Machine-learning estimates, not calculations

We ran ML-HSE06 on the Hf_Sc substitutional defect and C at a site normally held by O on neighbouring sites in C-type Sc2O3 (remark: shallow levels aren't counted) and found that its transition level above valence band (+5/+3) is 2.42 eV. When the nearest-neighbour pair of an interstitial K atom and Sb at a site normally held by Cu in Cu2O (Pn-3m) is calculated with ML-predicted HSE06 (remark: shallow levels aren't counted), the transition level above valence band (+2/+1) is 0.62 eV. We ran ML-predicted HSE06 on the C_O-V_Ga complex in β-Ga2O3 (remark: shallow levels aren't counted) and found that its position of the +3/+1 level above the VBM is 2.51 eV. When Hf at a site normally held by Ga directly beside the Cr_i defect in wurtzite GaN (P63mc) is calculated with ML-estimated HSE06 (remark: shallow levels aren't counted), the +3/+2 level, VBM-referenced is 1.09 eV. When substitutional C on the Sb site with Na on the Ga sublattice as its nearest neighbour in zinc-blende GaSb is calculated with estimated HSE06 (remark: shallow levels aren't counted), the transition level above valence band (0/-1) is 0.01 eV. We ran ML-estimated HSE06 on substitutional O on the Ga site next to Si occupying one Ga site in InGaZnO4 (P2/m) (an ordered alloy) (remark: shallow levels aren't counted) and found that its +2/+1 ionization level above the VBM is 1.84 eV. We ran estimated HSE06 on the nearest-neighbour pair of the Li interstitial and Si on the N sublattice in β-Si3N4 (remark: shallow levels aren't counted) and found that its ε(+2/0) above the valence band maximum is 2.4 eV. When the 1NN complex of Fe on the B sublattice with the S-on-N substitution in BN (F-43m) is calculated with ML-predicted HSE06 (remark: shallow levels aren't counted), the transition level above valence band (+1/0) is 2.8 eV. We ran ML-HSE06 on the Ag_Si-H_i complex in 4H-SiC (P63mc) (remark: shallow levels aren't counted) and found that its E(+1/0) − E_VBM is 0.25 eV. We ran ML-estimated HSE06 on the Fe_i-Si_i complex in diamond cubic Si (remark: shallow levels aren't counted) and found that its +2/+1 ionization level above the VBM is 0.15 eV. We ran ML-HSE06 on C substituting for O paired with Sn in place of one Al atom in theta-Al2O3 (C2/m) (remark: shallow levels aren't counted) and found that its thermodynamic charge transition level (0/-1) from the valence band is 4.24 eV. When Mn in place of one Ge atom paired with a V_Ge vacancy in rutile GeO2 is calculated with estimated HSE06 (remark: shallow levels aren't counted), the transition level above valence band (0/-1) is 1.39 eV. We ran surrogate HSE06 on one Ni atom in an interstitial position adjacent to substitutional C on the O site in wurtzite BeO (P63mc) (remark: shallow levels aren't counted) and found that its +1/0 level relative to the VBM is 3.53 eV. When the Sc_Zn-Se_S pair in zinc-blende ZnS is calculated with ML-HSE06 (remark: shallow levels aren't counted), the transition level above valence band (+1/0) is 3.06 eV. When the Lu_Si substitutional defect in the first coordination shell of the Cl_N substitutional defect in sinoite (Si2N2O) is calculated with surrogate HSE06 (remark: shallow levels aren't counted), the location of ε(-1/-3) above the valence band edge is 6.28 eV. We ran ML-estimated HSE06 on P on C's site next to Zn on C's site in diamond (remark: shallow levels aren't counted) and found that its (+1/0) level measured from the valence band maximum is 1.57 eV. When the nearest-neighbour configuration of one Zr atom in place of a host Hf atom and K at a site normally held by Hf in polar orthorhombic HfO2 is calculated with surrogate HSE06 (remark: shallow levels aren't counted), the transition level above valence band (+2/+1) is 0.49 eV. We ran ML-predicted HSE06 on fluorine replacing an oxygen atom paired with an extra, interstitial iron atom in rutile SnO2 (P42/mnm) (remark: shallow levels aren't counted) and found that its energy of the +3/+2 transition above the valence band top is 1.48 eV. When a complex of Cd occupying one W site and substitutional Br on the S site at nearest-neighbour separation in tungstenite (WS2) (P63/mmc) is calculated with ML-HSE06 (remark: shallow levels aren't counted), the -1/-2 ionization level above the VBM is 0.81 eV. When the first-neighbour pair formed by O at a site normally held by S and B at a site normally held by Mo in bulk 2H-MoS2 is calculated with ML-HSE06 (remark: shallow levels aren't counted), the ε(-2/-3) referenced to the valence band edge is 1.21 eV. We ran ML-HSE06 on Be in place of one Si atom next to an Y atom occupying a Si site in α-quartz SiO2 (remark: shallow levels aren't counted) and found that its location of ε(0/-1) above the valence band edge is 2.54 eV. We ran surrogate HSE06 on a nearest-neighbor pair of a Na_i interstitial and substitutional beryllium on the indium sublattice in bixbyite In2O3 (remark: shallow levels aren't counted) and found that its thermodynamic charge transition level (+1/0) from the valence band is 0.77 eV. We ran ML-estimated HSE06 on a single Si atom replacing Ga as a nearest neighbour of substitutional Nb on the Ga site in cubic GaAs (remark: shallow levels aren't counted) and found that its location of ε(+3/+2) above the valence band edge is 0.11 eV. We ran surrogate HSE06 on a nearest-neighbor pair of an extra, interstitial N atom and Li replacing an Al atom in wurtzite AlN (remark: shallow levels aren't counted) and found that its transition level above valence band (-1/-2) is 3.77 eV.